{"formula": "magnesium cadmium zinc oxide (MgCdZnO3)", "sg": "P3m1, No. 156", "case": "temperature: 300 K", "xc": "ML-r2SCAN meta-GGA", "median τ_ph (heat carriers) [ps]": 17.7}
{"formula": "RbTmO2 (0001) on top of Cu2SnS3 (010)", "xc": "ML-r2SCAN+rVV10", "interface dipole (ID) [eV]": -3.57}
{"formula": "MgZn3Cd4Po2Te6", "sg": "P21", "xc": "ML-r2SCAN meta-GGA", "max. longitudinal piezo coefficient d [pC/N]": 1.8}
{"formula": "Y4Fe3Cu2PtC4", "sg": "Pmn2_1, No. 31", "xc": "ML-r2SCAN meta-GGA", "Θ_D [K]": 384}
{"formula": "NPtGa", "sg": "C2/m", "xc": "ML-r2SCAN meta-GGA", "C12 [GPa]": 107}
{"formula": "BaSiN2", "sg": "P21/c", "xc": "ML-HSE06 hybrid DFT", "electronic contribution to the polarizability [Å³ per formula unit]": 8.2}
{"formula": "calcium niobium platinum germanide (Ca2NbPt3Ge4)", "sg": "P-4m2, No. 115", "xc": "ML-r2SCAN meta-GGA", "imaginary dielectric function ε_2 (interband only) at 5 eV": 7.28}
{"formula": "Al2Ag3SbSe6", "sg": "C2/m", "xc": "ML-r2SCAN shifted to the HSE06 gap", "direct absorption onset at α = 1 μm⁻¹ [eV]": 1.59}
{"formula": "strontium gold aluminum boride (Sr2AuAl4B3)", "sg": "P4/mbm, No. 127", "xc": "ML-r2SCAN meta-GGA", "density of states at the Fermi level with spin-orbit coupling [per eV per atom]": 0.282}
{"formula": "RhSn on top of GaN (0001)", "xc": "ML-r2SCAN with HSE06 band edges", "remark": "this method failed a lab check", "Φ_Bp [eV]": 2.28}
{"formula": "Ti2HfAlN", "sg": "P4/mmm", "xc": "ML-r2SCAN meta-GGA", "absorptive part ε_2 of the interband dielectric function averaged from 800 to 2500 nm": 30.6}
{"formula": "zinc scandium indium selenide (ZnScInSe4)", "sg": "P2_1/c, No. 14", "xc": "ML-r2SCAN+rVV10 shifted to the HSE06 gap", "direct absorption onset at α = 1 μm⁻¹ [eV]": 2.10}
{"formula": "Sr3O2(PO4)", "sg": "Cmc2_1, No. 36", "xc": "ML-r2SCAN meta-GGA", "estimated min. direct gap (incl. SOC) [eV]": 1.13}
{"formula": "GaAsSb (Sb content 56.25%)–MgSeTe (Te content 25%) heterointerface grown on GaAs(001)", "xc": "ML-HSE06 with spin–orbit coupling", "estimated band gap E_g of GaAs0.4375Sb0.5625 [eV]": 0.80}
{"formula": "LaMnNi2BAs4O14", "sg": "Pm, No. 6", "case": "temperature: 300 K", "xc": "ML-r2SCAN+U", "upper cut-off frequency enclosing 50% of the integrated spectral thermal conductivity κ(ω) [1/cm]": 48.6}
{"formula": "Mn8Pb4Cl3F21", "sg": "Pm, No. 6", "xc": "ML-r2SCAN+U", "width of the magnon spectrum [meV]": 7.5}
{"formula": "Li3Si3H10O", "sg": "P1, No. 1", "xc": "ML-r2SCAN+rVV10 shifted to the HSE06 gap", "estimated onset energy in excess of the band gap E_g [eV]": 0.238}
{"formula": "hafnium zirconium carbide (HfZrC2)", "sg": "R3m, No. 160", "xc": "ML-r2SCAN meta-GGA", "Drude plasma energy (maximum over directions) [eV]": 3.43}
{"formula": "barium rhenium sulfide (BaReS4)", "sg": "Cmcm, No. 63", "xc": "ML-r2SCAN meta-GGA", "cohesive energy E_c [eV atom⁻¹]": 4.66}
{"formula": "CaCrRuO4F", "sg": "C2/c, No. 15", "xc": "ML-HSE06 hybrid DFT", "refractive index": 2.31}
{"formula": "tin germanide (SnGe7)", "sg": "P-43m, No. 215", "xc": "ML-r2SCAN meta-GGA", "vib. free energy (600 K) [meV/atom]": -151}
{"formula": "Ba-Ag-Sn compound Ba2AgSn7", "sg": "P-4m2, No. 115", "xc": "ML-r2SCAN meta-GGA", "minimum plasma energy ħω_p [eV]": 1.39}
{"formula": "Ti-Co-Cu-W compound Ti5Co6Cu10W7", "sg": "C2/m, No. 12", "xc": "ML-r2SCAN meta-GGA", "C66 [GPa]": 102.7}
{"formula": "barium lanthanum oxide (BaLa2O4)", "sg": "C2/m, No. 12", "case": "temperature: 300 K", "xc": "ML-r2SCAN+rVV10", "median τ_ph (heat carriers) [ps]": 7.1}